Machine-learning estimates, not calculations

Crystal  Theory  W_sep [J/m²]
Bi₂Ru₂O₇ (110) (Fd3̄m) covered by Cu (100) (Fm3̄m)  surrogate r2SCAN+rVV10  1.96
Ca₂Si (100) (Pnma) covered by Si₂N₂O (010) (Cmc2₁)  surrogate r2SCAN+rVV10  2.54